Estimated by a model fitted to DFT

crystal & method & separation work [J/m^2] \\
\hline
As(0001)/HfSi$_2$(010) & ML-estimated r2SCAN+rVV10 & 1.8 \\